Crystal & Theory & Remark & CBO (second layer relative to the first layer) [eV] \\
\hline
KTa0.25Nb0.75O3/BaSnO3, coherently strained to (001)-oriented BaTiO3 & an ML model of a dielectric-dependent hybrid + SOC & this method failed a lab check & 0.0 \\
BiInO3/SrZr0.25Sn0.75O3 on GdScO3(001) & an ML model of a dielectric-dependent hybrid + SOC & this method failed a lab check & 0.6 \\
KTa0.75Nb0.25O3/SrHfO3, coherently strained to (001)-oriented SrTiO3 & an ML model of a dielectric-dependent hybrid + SOC & this method failed a lab check & 2.7 \\
KTaO3/NaSbO3, coherently strained to (001)-oriented PrScO3 & an ML model of a dielectric-dependent hybrid + SOC & this method failed a lab check & -1.3 \\
K0.5Ag0.5TaO3/Y0.5Bi0.5Sc0.75Lu0.25O3, coherently strained to (001)-oriented BaZr0.75Ti0.25O3 & an ML model of a dielectric-dependent hybrid + SOC & this method failed a lab check & 1.2 \\
LaGa0.75Sc0.25O3/AgTa0.75Nb0.25O3, coherently strained to (001)-oriented SrTiO3 & an ML model of a dielectric-dependent hybrid + SOC & this method failed a lab check & -2.9 \\
SrHf0.5Sn0.5O3/AgTaO3, coherently strained to (001)-oriented SrTiO3 & an ML model of a dielectric-dependent hybrid + SOC & this method failed a lab check & -2.5 \\
LaGaO3/Ca0.5Pb0.5HfO3 on PbSnO3(001) & an ML model of a dielectric-dependent hybrid + SOC & this method failed a lab check & 0.1 \\
β-Al1.25In0.25Ga0.5O3/β-Al0.75Ga1.25O3 on β-Ga2O3(001) & an ML model of a dielectric-dependent hybrid + SOC & this method failed a lab check & 0.0 \\
AgTa0.25Nb0.75O3/LaScO3, coherently strained to (001)-oriented BaZrO3 & an ML model of a dielectric-dependent hybrid + SOC & this method failed a lab check & 2.8 \\
La0.5Bi0.5ScO3/LaGa0.25Sc0.75O3 on Sr0.5Pb0.5TiO3(001) & an ML model of a dielectric-dependent hybrid + SOC & this method failed a lab check & 1.8 \\
K0.5Na0.5SbO3/PbHf0.75Sn0.25O3, coherently strained to (001)-oriented BaTiO3 & an ML model of a dielectric-dependent hybrid + SOC & this method failed a lab check & 2.4 \\
BaSn0.5Ge0.5O3/BiScO3, coherently strained to (001)-oriented SrTiO3 & an ML model of a dielectric-dependent hybrid + SOC & this method failed a lab check & 2.6 \\
NaSbO3/Ba0.5Ca0.5Zr0.25Hf0.75O3 on Y0.5Bi0.5ScO3(001) & an ML model of a dielectric-dependent hybrid + SOC & this method failed a lab check & 3.1 \\
Sr0.5Pb0.5ZrO3/AgTaO3, coherently strained to (001)-oriented SrSnO3 & an ML model of a dielectric-dependent hybrid + SOC & this method failed a lab check & -1.3 \\
β-(In0.25Ga0.75)2O3/β-Al0.25In0.25Ga1.5O3, coherently strained to (010)-oriented β-Al0.25Ga1.75O3 & an ML model of a dielectric-dependent hybrid + SOC & this method failed a lab check & 0.5 \\